Estimated by a model fitted to DFT

| crystal | method | remark | interfacial work of separation [J/m²] |
|---|---|---|---|
| TiRe (110) deposited on Ti5Si3 (10-10) | estimated r2SCAN+rVV10 | - | 5.39 |
| Cu(001) on BN(0001) (layered boron nitride structure) | estimated r2SCAN+rVV10 | this method failed its lab check | 0.44 |
| hexagonal CdS (0001)B deposited on CaCd2Sb2 (0001) | estimated r2SCAN+rVV10 | - | 0.73 |
| Ni2Si (100) deposited on Cr2AlC (0001) | estimated r2SCAN+rVV10 | - | 4.59 |